crystal & symmetry & system & method & remark & result \\
\hline
Ti3AlC2/6H-SiC(000-1) interface & - & - & ML-r²SCAN & - & interface energy -1.56 J/m² \\
Si0.1875Ge0.75Sn0.0625/Ge heterojunction grown on GaAs(001) & - & - & ML-HSE06 + spin-orbit coupling & this method failed a lab check & hole barrier from the first layer into the second -0.04 eV \\
Pt2SiSnTi2 & Pm & P dopant on a Si site (P_Si) & ML-HSE06 & further charges may be stable & transition level above valence band (+1/0) 1.33 eV \\
(001) Al3Au3Ni2Ta4 surface & Immm & - & ML-r²SCAN & - & work function 4.67 eV \\
Mo2O7W & P4/nbm & - & ML-r2SCAN+rVV10 & - & predicted band gap 0.00 eV \\
AuSn/InGaP2(110) interface & - & - & ML-r2SCAN with HSE06 band edges & this method failed a lab check & electron barrier 1.00 eV \\
TaZn4PN6 & P21/c & neutral N vacancy, N-rich & ML-r²SCAN & - & defect formation energy 2.79 eV \\
Ga on InGaP2(001) & - & - & ML-r²SCAN & - & interface energy 0.43 J/m² \\
CaGa4Sn6 & I-42m & neutral Sn vacancy, Sn-rich & ML-r²SCAN & - & defect formation energy 0.47 eV \\
Fm-3m SrTe(100)/P-3m1 CaZn2P2(0001) & - & - & ML-r2SCAN+rVV10 & this method failed a lab check & work of separation 0.58 J/m² \\
Ge20As12Ga12Te56 glass & - & - & ML-r2SCAN+D3 & a learned potential made the glass & predicted gap without tail states 1.04 eV \\
MnAuO2 & P4/mmm & - & ML-r²SCAN & - & shear modulus 44.3 GPa \\
HfSnO4 & Pca21 & O vacancy, in the growth that favours it most & ML-r2SCAN with HSE06 band edges & further charges may be stable & formation energy with Fermi level in mid gap 0.93 eV \\
Ta2Se/1L-ZrS2 junction & - & - & ML-r2SCAN+rVV10 with HSE06 band edges & this method failed a lab check & electron barrier 0.26 eV \\
WRe3C4 & P-6m2 & (11-20) surface & ML-r2SCAN+rVV10 & - & surface energy 3.75 J/m2 \\
(010) Al5GeLa6Pd7 surface & P1 & - & ML-r²SCAN & - & surface energy 1.14 J/m2 \\
AcNi2Sn2 & P4mm & - & ML-r²SCAN & - & predicted band gap 0.00 eV \\
(100) Br5NaTc surface & C2/c & - & ML-r²SCAN & - & ionization energy 6.73 eV \\
Ba18NiHf8Se36 & I4/mmm & - & ML-r2SCAN+U & - & energy of formation -1.98 eV/atom \\
(110) AsBe3InS3 surface & Pmn2_1 & - & ML-r²SCAN & - & ionization energy 5.95 eV \\
ScAs on Cd2SeTe(001) & - & - & ML-r2SCAN with HSE06 band edges & this method failed a lab check & electron barrier 0.07 eV \\
silver chromium disulfide (AgCrS2) & R3m & - & ML-r2SCAN and PBEsol+U & - & static permittivity 18.8 \\
TiNi2Ga/diamond(001) interface & - & - & ML-r²SCAN & - & interface energy 3.76 J/m² \\
AcGa2La & Amm2 & - & ML-r²SCAN & - & shear modulus 25.7 GPa \\
strontium tetraphosphate (Sr3P4O13) & P-1 & (010) slab, from the bulk band edges & ML-HSE06 & - & ionization energy 8.19 eV \\
amorphous Si53K27Sr20 oxide & - & - & ML-r2SCAN with HSE06's shift & a learned potential made the glass; this method failed a lab check & predicted Tauc gap 5.74 eV \\
Ho5ZnSe4 & I4/m & neutral Se vacancy, Se-rich & ML-r²SCAN & - & defect formation energy 4.86 eV \\
AgBiO2 & P6_3/mmc & - & ML-r²SCAN & - & electronic permittivity by r2SCAN 6.11 \\
amorphous Al75Si18Na7 oxide & - & - & ML-r2SCAN with HSE06's shift & a learned potential made the glass; this method failed a lab check & predicted Tauc gap 5.72 eV \\
Au2CaScZn2 & P-3m1 & - & ML-r²SCAN & - & bulk modulus 75 GPa \\
cesium selenocyanate (CsSeCN) & Pnma & N-on-Cs antisite defect (N_Cs) & ML-r2SCAN with HSE06 band edges & further charges may be stable & transition level above valence band (0/-1) 2.74 eV \\
As2FeO8Sc & C2/m & neutral missing O atom (V_O), O-rich & ML-r2SCAN+U & - & defect formation energy 2.33 eV \\